Properties predicted by machine learning

Formula, Functional, Remark, Result
"GaAs–GaAsP (P fraction 0.25) heterointerface, pseudomorphic on GaAs0.125P0.875(001)", ML-HSE06 + SOC, this method failed a lab check, hole barrier from GaAs into GaAs0.75P0.25 0.16 eV
"Al0.5625Ga0.4375As0.9375P0.0625–GaPSb (Sb fraction 0.5) heterointerface, pseudomorphic on GaAs(001)", ML-HSE06 + SOC, this method failed a lab check, hole barrier from Al0.5625Ga0.4375As0.9375P0.0625 into GaP0.5Sb0.5 -0.77 eV
"SiGe (Ge fraction 0.84375)–In0.125Al0.5Ga0.375As heterointerface, pseudomorphic on Si0.75Ge0.25(110)", ML-HSE06 + SOC, this method failed a lab check, hole barrier from Si0.15625Ge0.84375 into In0.125Al0.5Ga0.375As 0.66 eV
AlAs/GaAs0.75Sb0.25 on ZnSe(001), ML-HSE06 + SOC, this method failed a lab check, hole barrier from AlAs into GaAs0.75Sb0.25 -1.01 eV
Cd0.25Zn0.75O/Mg0.25Cd0.0625Zn0.6875O on ZnO(0001), ML-HSE06 + SOC, this method failed a lab check, hole barrier from Cd0.25Zn0.75O into Mg0.25Cd0.0625Zn0.6875O 0.28 eV
GaAs0.5Sb0.5/AlAs0.8125Sb0.1875 on GaAs(110), ML-HSE06 + SOC, this method failed a lab check, hole barrier from GaAs0.5Sb0.5 into AlAs0.8125Sb0.1875 0.84 eV
In0.375Ga0.625As0.8125Sb0.1875/In0.25Al0.75As0.3125Sb0.6875 on GaSb(110), ML-HSE06 + SOC, this method failed a lab check, hole barrier from In0.375Ga0.625As0.8125Sb0.1875 into In0.25Al0.75As0.3125Sb0.6875 0.13 eV
"In0.75Al0.1875Ga0.0625As0.5P0.5–InP heterointerface, pseudomorphic on GaAs(001)", ML-HSE06 + SOC, this method failed a lab check, hole barrier from In0.75Al0.1875Ga0.0625As0.5P0.5 into InP 0.17 eV
Al0.25Ga0.75N/In0.1875Al0.8125N on GaN(10−10), ML-HSE06 + SOC, this method failed a lab check, hole barrier from Al0.25Ga0.75N into In0.1875Al0.8125N 0.15 eV
InP/Hg0.4375Zn0.5Mg0.0625Se on InP(001), ML-HSE06 + SOC, this method failed a lab check, hole barrier from InP into Hg0.4375Zn0.5Mg0.0625Se 0.09 eV
"In0.3125Al0.3125Ga0.375P–InGaAs (In fraction 0.5) heterointerface, pseudomorphic on In0.6875Ga0.3125As(001)", ML-HSE06 + SOC, this method failed a lab check, hole barrier from In0.3125Al0.3125Ga0.375P into In0.5Ga0.5As -0.29 eV
"InGaAs (In fraction 0.6875)–AlGaSb (Al fraction 0.0625) heterointerface, pseudomorphic on GaSb(110)", ML-HSE06 + SOC, this method failed a lab check, hole barrier from In0.6875Ga0.3125As into Al0.0625Ga0.9375Sb -0.48 eV